Surrogate-model predictions

{"formula": "zinc-blende Si0.5Ge0.5", "sg": "#216", "case": "nearest-neighbor Sc(Si)–Sb(Si) pair, ordered alloy structure", "xc": "ML-HSE06", "E_bind (positive if bound) for (Sb(Si)-Sc(Si))⁰ formed from Sb(Si)⁺¹ + Sc(Si)⁻¹ [eV]": 0.22}
{"formula": "alpha-quartz O2Si", "case": "nearest-neighbor P(Si)–Be(Si) pair", "xc": "surrogate HSE06", "E_bind (positive if bound) for (Be(Si)-P(Si))⁺¹ formed from Be(Si)⁰ + P(Si)⁺¹ [eV]": 0.58}
{"formula": "rutile GeO2", "sg": "#136", "case": "nearest-neighbor Mo(Ge)–As(Ge) pair", "xc": "surrogate HSE06", "E_bind (positive if bound) for (As(Ge)-Mo(Ge))⁺¹ formed from As(Ge)⁺¹ + Mo(Ge)⁰ [eV]": 0.23}
{"formula": "ferroelectric orthorhombic HfO2", "case": "nearest-neighbor Lu(Hf)–As(O) pair", "xc": "ML-estimated HSE06", "E_bind (positive if bound) for (As(O)-Lu(Hf))⁺² formed from As(O)⁺³ + Lu(Hf)⁻¹ [eV]": 0.81}
{"formula": "N2OSi2", "sg": "#36", "case": "interstitial Ga (Ga(i)) diffusion, orthorhombic, triply positive", "xc": "ML-r2SCAN", "migration barrier [eV]": 0.75}
{"formula": "zinc-blende CdTe", "sg": "F-43m", "case": "Ta on Cd's site next to interstitial F", "xc": "ML-HSE06", "E_bind (positive if bound) for (Ta(Cd)-F(i))⁰ formed from Ta(Cd)⁺¹ + F(i)⁻¹ [eV]": 0.45}
{"formula": "YF3 (yttrium fluoride)", "sg": "#62", "case": "interstitial Cr (Cr(i)) diffusion, orthorhombic, doubly positive", "xc": "estimated r2SCAN", "migration barrier [eV]": 1.49}
{"formula": "ZrO2 (zirconium oxide)", "sg": "#137", "case": "vacancy-mediated Te diffusion on the O sublattice, tetragonal, doubly negative", "xc": "surrogate r2SCAN", "migration barrier [eV]": 3.55}